Estimated by a model fitted to DFT

Compound, Space group, System, Method, Remark, Result
C, Fd-3m, "N on C's site next to interstitial vanadium (V, which isn't a vacancy)", estimated HSE06, -, binding energy (positive if they attract) (N_C(-1) + vanadium_i(0) → N_C–vanadium_i(-1)) 3.45 eV
polar orthorhombic HfO2, #29, "Ru_i migration, q = +2", ML-estimated r2SCAN, -, migration barrier 3.21 eV
beta-Ga2O3, -, B-N pair (BGa–NO), ML-predicted HSE06, -, binding energy (positive if they attract) (Fermi level at mid-gap) 0.2 eV
MgO, #225, Hf-Zr pair (HfMg–ZrMg), ML-predicted HSE06, -, binding energy (positive if they attract) (Hf_Mg(0) + Zr_Mg(0) → Hf_Mg–Zr_Mg(0)) 0.82 eV
cubic In2O3, -, B-Na pair (BIn–NaIn), ML-HSE06, -, binding energy (positive if they attract) (Fermi level at the conduction band's bottom) 0.39 eV
4H-SiC, -, Cd-Si pair (CdC–SiC), ML-predicted HSE06, shallow levels aren't counted, transition level above valence band (-1/-2) 2.27 eV
h-BN, -, F-F pair (FN–FN), surrogate HSE06, shallow levels aren't counted, transition level above valence band (+1/0) 2.95 eV
wurtzite ZnO, #186, "Mo–vacancy pair moving on the Zn sublattice, q = +2", surrogate r2SCAN, -, migration barrier 1.88 eV
HfZrO4, Pc, "Al on Hf's site next to interstitial Mn, an ordered alloy", ML-predicted HSE06, shallow levels aren't counted, transition level above valence band (+1/0) 3.23 eV
zinc-blende CdTe, #216, "Pd_i migration, q = +2", ML-estimated r2SCAN, -, migration barrier 0.64 eV
low quartz (SiO2), -, vacancy-H pair (V_O–H_i), estimated HSE06, shallow levels aren't counted, transition level above valence band (0/-1) 5.58 eV
hafnon (HfSiO4), -, La-Sr pair (LaHf–SrSi), estimated HSE06, shallow levels aren't counted, transition level above valence band (0/-1) 1.22 eV